ML estimates for materials that may not exist.

* BiY3O3 [C2/m, monoclinic], Cl_O, under the most favorable growth conditions for the defect: ML-r2SCAN with HSE06 band edges (remark: further charges may be stable) defect formation energy E^f for a mid-gap Fermi level 1.2 eV
* CuLa3SiS7 [P6_3, hexagonal], H_i, under the most favorable growth conditions for the defect: ML-r2SCAN with HSE06 band edges (remark: further charges may be stable) defect formation energy E^f for a mid-gap Fermi level 1.6 eV
* MgTe [P6_422, hexagonal], H_i: an ML model of the study of a defect (r2SCAN+rVV10, against HSE06's band edges) (remark: further charges may be stable) defect formation energy at mid-gap under the most favorable growth conditions 1.7 eV
* Sn3O4 [P2_1/c, monoclinic], Al_Sn: an ML model of the study of a defect (r2SCAN+rVV10, against HSE06's band edges) (remark: further charges may be stable) defect formation energy at mid-gap under the most favorable growth conditions 1.4 eV
* PuYNa2S4 [P3_1, trigonal], Y_Pu, under the most favorable growth conditions for the defect: ML-r2SCAN with HSE06 band edges (remark: further charges may be stable) defect formation energy E^f for a mid-gap Fermi level 0.1 eV
* TiGeO3 [R-3, rhombohedral], N_O: an ML model of the study of a defect (r2SCAN+rVV10, against HSE06's band edges, with one trapped carrier's self-interaction removed) (remark: further charges may be stable) defect formation energy at mid-gap under the most favorable growth conditions 1.3 eV
* GaCd2AgS4 [I-42m, tetragonal], Si_Ga, under the most favorable growth conditions for the defect: ML-r2SCAN with HSE06 band edges (remark: further charges may be stable) defect formation energy E^f for a mid-gap Fermi level 0.1 eV
* Cu7La8O19 [C2/c, monoclinic], Ni_Cu, under the most favorable growth conditions for the defect: ML-r2SCAN with HSE06 band edges (remark: further charges may be stable) defect formation energy E^f for a mid-gap Fermi level 0.5 eV